# ML estimates for materials that may not exist (not first-principles results)

Task: estimate the ML-r2SCAN+rVV10 result for monoclinic CuNa2O7P2 (P2/c, #13) (remark: without LO-TO splitting).
Answer: maximum zone-center phonon frequency (no LO-TO splitting) 1230 cm^-1

Q: What does ML-r²SCAN give for tetragonal Re24TeZr7 (P4/mmm, #123) (remark: without LO-TO splitting)?
A: The maximum zone-center phonon frequency (no LO-TO splitting) is 276 cm^-1.

Task: estimate the ML-HSE result for HfPo3O8 (Ia-3) (remark: without LO-TO splitting).
Answer: maximum zone-center phonon frequency (no LO-TO splitting) 758 cm^-1

Task: estimate the ML-PBEsol+U result for tetragonal B4CsFr3O12Rb8 (I-42m, #121) (remark: without LO-TO splitting).
Answer: maximum zone-center phonon frequency (no LO-TO splitting) 1247 cm^-1

Q: What does ML-r²SCAN give for trigonal CrHO9RbSr3Zr (P31c, #159) (remark: without LO-TO splitting)?
A: The maximum zone-center phonon frequency (no LO-TO splitting) is 2740 cm^-1.

Task: estimate the ML-r2SCAN+rVV10 result for monoclinic Li2PaS3 (C2/m, #12) (remark: without LO-TO splitting).
Answer: maximum zone-center phonon frequency (no LO-TO splitting) 351 cm^-1

Task: estimate the ML-r²SCAN result for MgAl4O7 (C2/c) (remark: without LO-TO splitting).
Answer: maximum zone-center phonon frequency (no LO-TO splitting) 953 cm^-1

Task: estimate the ML-r²SCAN result for trigonal K3NaNb10O30Y2 (P-3m1, #164) (remark: without LO-TO splitting).
Answer: maximum zone-center phonon frequency (no LO-TO splitting) 936 cm^-1

Task: estimate the ML-r²SCAN result for SrInAl (Pnma) (remark: without LO-TO splitting).
Answer: maximum zone-center phonon frequency (no LO-TO splitting) 245 cm^-1

Q: What does ML-r2SCAN+U+rVV10 give for orthorhombic Mg3O8Te (Pma2, #28) (remark: without LO-TO splitting)?
A: The maximum zone-center phonon frequency (no LO-TO splitting) is 845 cm^-1.

Q: What does ML-r²SCAN give for Mg2ZnFePt6 (R3) (remark: without LO-TO splitting)?
A: The maximum zone-center phonon frequency (no LO-TO splitting) is 268 cm^-1.

Q: What does ML-r²SCAN give for trigonal As2Mg2ORa2 (P312, #149) (remark: without LO-TO splitting)?
A: The maximum zone-center phonon frequency (no LO-TO splitting) is 430 cm^-1.

Task: estimate the ML-r²SCAN result for cubic AgRh5S8 (F-43m, #216) (remark: without LO-TO splitting).
Answer: maximum zone-center phonon frequency (no LO-TO splitting) 392 cm^-1

Task: estimate the ML-r2SCAN+rVV10 result for orthorhombic F12In3K2Li4 (Fddd, #70) (remark: without LO-TO splitting).
Answer: maximum zone-center phonon frequency (no LO-TO splitting) 516 cm^-1

Task: estimate the ML-r2SCAN+U result for trigonal Ni2O6W (P3, #143) (remark: without LO-TO splitting).
Answer: maximum zone-center phonon frequency (no LO-TO splitting) 882 cm^-1

Q: What does ML-r²SCAN give for tetragonal NdNi2Sb2 (I4/mmm, #139) (remark: without LO-TO splitting)?
A: The maximum zone-center phonon frequency (no LO-TO splitting) is 219 cm^-1.

Task: estimate the ML-r2SCAN+rVV10 result for monoclinic AgBa2Br3 (P21/m, #11) (remark: without LO-TO splitting).
Answer: maximum zone-center phonon frequency (no LO-TO splitting) 141 cm^-1

Task: estimate the ML-r2SCAN+rVV10 result for LiNb7Mo3Se18S5 (P21/m) (remark: without LO-TO splitting).
Answer: maximum zone-center phonon frequency (no LO-TO splitting) 417 cm^-1

Q: What does ML-r2SCAN+rVV10 give for C2H3CuN4S (P21/c) (remark: without LO-TO splitting)?
A: The maximum zone-center phonon frequency (no LO-TO splitting) is 3381 cm^-1.

Q: What does ML-r2SCAN+U give for orthorhombic O9Rb2Si3U (Imma, #74) (remark: without LO-TO splitting)?
A: The maximum zone-center phonon frequency (no LO-TO splitting) is 1147 cm^-1.

Q: What does ML-r²SCAN give for monoclinic Ba4CGaN5 (P21/c, #14) (remark: without LO-TO splitting)?
A: The maximum zone-center phonon frequency (no LO-TO splitting) is 2048 cm^-1.

Q: What does ML-r²SCAN give for rhombohedral Ag2AtMn3O18Pt3 (R3m, #160) (remark: without LO-TO splitting)?
A: The maximum zone-center phonon frequency (no LO-TO splitting) is 702 cm^-1.

Task: estimate the ML-r²SCAN result for triclinic Fr2Mg3O2S2 (P-1, #2) (remark: without LO-TO splitting).
Answer: maximum zone-center phonon frequency (no LO-TO splitting) 601 cm^-1

Q: What does ML-r²SCAN give for monoclinic AgCa2LaO12Ru2Yb (C2/m, #12) (remark: without LO-TO splitting)?
A: The maximum zone-center phonon frequency (no LO-TO splitting) is 725 cm^-1.

Q: What does ML-r2SCAN+rVV10 give for KRb3Dy4Mg4Se12 (Cc) (remark: without LO-TO splitting)?
A: The maximum zone-center phonon frequency (no LO-TO splitting) is 316 cm^-1.

Q: What does ML-r2SCAN+U give for hexagonal B3O6Ti (P63cm, #185) (remark: without LO-TO splitting)?
A: The maximum zone-center phonon frequency (no LO-TO splitting) is 1559 cm^-1.

Task: estimate the ML-r²SCAN result for Ba2Hf2Al2WO12 (P-1) (remark: without LO-TO splitting).
Answer: maximum zone-center phonon frequency (no LO-TO splitting) 898 cm^-1

Q: What does ML-r²SCAN give for LiH2PO3S (Cm) (remark: without LO-TO splitting)?
A: The maximum zone-center phonon frequency (no LO-TO splitting) is 2917 cm^-1.

Task: estimate the ML-r2SCAN+rVV10 result for monoclinic AgPaRbTe3 (P21, #4) (remark: without LO-TO splitting).
Answer: maximum zone-center phonon frequency (no LO-TO splitting) 161 cm^-1

Q: What does ML-r²SCAN give for cubic CdSe4Y2 (Fd-3m, #227) (remark: without LO-TO splitting)?
A: The maximum zone-center phonon frequency (no LO-TO splitting) is 231 cm^-1.

Task: estimate the ML-HSE06+D3 result for tetragonal As2GaLa (I-42d, #122) (remark: without LO-TO splitting).
Answer: maximum zone-center phonon frequency (no LO-TO splitting) 247 cm^-1

Q: What does ML-r²SCAN give for monoclinic BaCaGa4O8 (P21, #4) (remark: without LO-TO splitting)?
A: The maximum zone-center phonon frequency (no LO-TO splitting) is 793 cm^-1.